hexagonal WSe2(0001) with a hexagonal Li3As(0001) overlayer was studied in ML-r2SCAN+rVV10 with HSE06 band edges, where its valence offset (film less substrate) equals 1.04 eV.